Machine-learning estimates, not calculations

With estimated DFT-HSE06, we obtain for N on O's site next to a vacancy of Zr in monoclinic ZrO2 (P21/c) a binding energy (positive if they attract) (Fermi level at mid-gap) of 0.99 eV. Calculations on In on Ga's site next to interstitial C in β-Ga2O3 (C2/m) with ML-predicted DFT-HSE06 (remark: shallow levels aren't counted) yield a transition level above valence band (+1/0) of 3.25 eV. With estimated DFT-HSE06, we obtain for Al on Si's site next to interstitial F in 4H-SiC (P63mc) a binding energy (positive if they attract) (Al_Si(-1) + F_i(+1) → Al_Si–F_i(0)) of 1.04 eV. Calculations on the sulfur-chromium pair ($\mathrm{S_{Si}}$–$\mathrm{Cr_{i}}$) in diamond cubic silicon with estimated DFT-HSE06 (remark: shallow levels aren't counted) yield a transition level above valence band (+1/0) of 0.97 eV. With surrogate DFT-HSE06, we obtain for the iron-cobalt pair ($\mathrm{Fe_{Zn}}$–$\mathrm{Co_{i}}$) in zincite (zinc oxide) a binding energy (positive if they attract) (Fe_Zn(+1) + Co_i(+2) → Fe_Zn–Co_i(+3)) of -0.81 eV. Calculations on the gallium-phosphorus pair ($\mathrm{Ga_{As}}$–$\mathrm{P_{Ga}}$) in zincblende gallium arsenide (F$\bar{4}$3m) with ML-DFT-HSE06 yield a binding energy (positive if they attract) (Ga_As(-2) + P_Ga(0) → Ga_As–P_Ga(-2)) of 1.28 eV. Calculations on the barium-nickel pair ($\mathrm{Ba_{B}}$–$\mathrm{Ni_{i}}$) in h-boron nitride (P6$_{3}$/mmc) with ML-estimated DFT-HSE06 yield a binding energy (positive if they attract) (Ba_B(-1) + Ni_i(+1) → Ba_B–Ni_i(0)) of 2.54 eV. With ML-predicted DFT-r2SCAN, we obtain for migration of the arsenic interstitial in corundum alumina (+3 charge state) a migration barrier of 3.05 eV. Calculations on migration of the tungsten interstitial in zincblende indium phosphide (+1 charge state) with estimated DFT-HSE06 yield a migration barrier of 1.17 eV. With ML-estimated DFT-HSE06, we obtain for the tellurium-cobalt pair ($\mathrm{Te_{Sb}}$–$\mathrm{Co_{i}}$) in cubic gallium antimonide a binding energy (positive if they attract) (Fermi level at mid-gap) of -0.23 eV. Calculations on B on Ga's site next to Sb on Ga's site in zinc-blende GaP (F-43m) with ML-predicted DFT-HSE06 yield a binding energy (positive if they attract) (B_Ga(0) + Sb_Ga(0) → B_Ga–Sb_Ga(0)) of 0.26 eV. Calculations on Nb on Hf's site next to Re on Hf's site in HfO2 (Pca21) with ML-DFT-HSE06 (remark: shallow levels aren't counted) yield a transition level below conduction band (-6/-7) of 0.05 eV.